These calculated values have been blurred a little, so none is exact.

Estimated electron barrier for Mo(110) on Mg2SiO4(100) (olivine structure) (approximate r2SCAN+rVV10 with HSE06 band edges): about 3.03 eV.
For orthorhombic Ru₅Si₃(010) on tetragonal LaOCl(001) (remark: this method failed a lab check: a barrier's change between two metals on one substrate), the approximate r2SCAN+rVV10 with HSE06 band edges electron barrier is 1.89 eV.
The approximate r2SCAN+rVV10 with HSE06 band edges electron barrier for tetragonal CoGa₃(001) on orthorhombic In₄Te₃(010) (remark: this method failed a lab check: a barrier's change between two metals on one substrate) is about 0.20 eV.
Estimated electron barrier for the interface between Mo and Ga₂AsSb(001) (remark: this method failed a lab check: a barrier's change between two contacts on one III–V crystal; this method failed a lab check: a barrier's change between two nitrides or other such compounds on Si or Ge) (approximate r2SCAN with HSE06 band edges): 0.16 eV.
The approximate r2SCAN with HSE06 band edges value of the electron barrier for Pd2Si on AlSb(110) (remark: this method failed a lab check: a barrier's change between two contacts on one III–V crystal; this method failed a lab check: a barrier's change between two nitrides or other such compounds on Si or Ge) is 0.92 eV.
Modelling amorphous B0.9Y0.1O1.5 on GaN (remark: a learned potential made the glass; this method failed a lab check: barrier for electrons) with approximate r2SCAN with hybrid band edges, one finds that the electron barrier is about 3.86 eV.
